Q: What does ML-r2SCAN+rVV10 give for Ta$_{3}$SIBr$_{6}$ (space group P3m1, trigonal)?
A: The mean electron mass is 2.53 electron masses.

Task: estimate the ML-r2SCAN meta-GGA result for SnHf$_{24}$Si$_{7}$O$_{64}$ (space group P$\bar{4}$2m, tetragonal).
Answer: mean electron mass 2.35 electron masses

Task: estimate the ML-r2SCAN+rVV10 result for TaK$_{3}$S$_{4}$ (space group Pnma, orthorhombic).
Answer: mean electron mass 2.37 electron masses

Q: What does ML-r2SCAN meta-GGA give for CoTlCsF$_{5}$ (space group Imma, orthorhombic)?
A: The mean electron mass is 17.4 electron masses.

Task: estimate the ML-r2SCAN+rVV10 result for CsFr$_{3}$BrCl$_{3}$ (space group Pmmm, orthorhombic).
Answer: mean electron mass 0.37 electron masses

Q: What does ML-r2SCAN meta-GGA give for strontium scandate (space group Fd$\bar{3}$m, cubic)?
A: The mean electron mass is 0.89 electron masses.

Task: estimate the ML-r2SCAN meta-GGA result for Sc$_{20}$As$_{3}$PS$_{24}$ (space group Cm, monoclinic).
Answer: mean electron mass 0.50 electron masses

Task: estimate the ML-r2SCAN meta-GGA result for Pt2SeS (space group P-4m2).
Answer: mean electron mass 0.69 electron masses

Task: estimate the ML-r2SCAN meta-GGA result for Sn$_{2}$Al$_{2}$Po$_{5}$ (space group Pna2$_{1}$, orthorhombic).
Answer: mean electron mass 0.36 electron masses

Task: estimate the ML-r2SCAN+rVV10 result for MgKCsCl$_{4}$ (space group P2$_{1}$/m, monoclinic).
Answer: mean electron mass 0.43 electron masses

Q: What does ML-r2SCAN+U give for AlHoTeO$_{6}$ (space group P$\bar{3}$1c, trigonal)?
A: The mean electron mass is 0.54 electron masses.

Task: estimate the ML-r2SCAN+U result for SnNiSe$_{2}$O$_{8}$ (space group R$\bar{3}$, rhombohedral).
Answer: mean electron mass 0.48 electron masses

Q: What does ML-r2SCAN meta-GGA give for CsZnCO$_{3}$F (space group P$\bar{6}$2m, hexagonal)?
A: The mean electron mass is 0.52 electron masses.

Task: estimate the ML-r2SCAN meta-GGA result for YAgGe2Te4 (space group P2/m).
Answer: mean electron mass 0.29 electron masses

Task: estimate the ML-r2SCAN+U result for W$_{2}$NiLaSrF$_{15}$ (space group P$\bar{1}$, triclinic).
Answer: mean electron mass 29 electron masses

Task: estimate the ML-r2SCAN meta-GGA result for CaSiP$_{2}$O$_{8}$ (space group P$\bar{3}$, trigonal).
Answer: mean electron mass 0.59 electron masses

Q: What does ML-r2SCAN+rVV10 give for C24H24N6O8S2Zn (space group P-1)?
A: The mean electron mass is 8.9 electron masses.

Task: estimate the ML-r2SCAN+rVV10 result for TaTiGaO$_{6}$ (space group Pna2$_{1}$, orthorhombic).
Answer: mean electron mass 2.64 electron masses

Task: estimate the ML-r2SCAN+rVV10 result for Zr$_{3}$P$_{6}$O$_{17}$F$_{8}$ (space group P2$_{1}$/m, monoclinic).
Answer: mean electron mass 11.9 electron masses

Q: What does ML-r2SCAN meta-GGA give for Ir$_{4}$SrAs$_{6}$ (space group C2/c, monoclinic)?
A: The mean electron mass is 0.59 electron masses.

Q: What does ML-r2SCAN+rVV10 give for ZnGeTeO$_{6}$ (space group C2, monoclinic)?
A: The mean electron mass is 0.31 electron masses.

Q: What does ML-r2SCAN meta-GGA give for BiCu$_{2}$Na$_{4}$P (space group C2/c, monoclinic)?
A: The mean electron mass is 0.267 electron masses.

Q: What does ML-r2SCAN+rVV10 give for GeSi$_{2}$Se$_{6}$ (space group I$\bar{4}$2d, tetragonal)?
A: The mean electron mass is 0.76 electron masses.

Task: estimate the ML-r2SCAN meta-GGA result for PtLa$_{2}$O$_{4}$ (space group P4/ncc, tetragonal).
Answer: mean electron mass 0.89 electron masses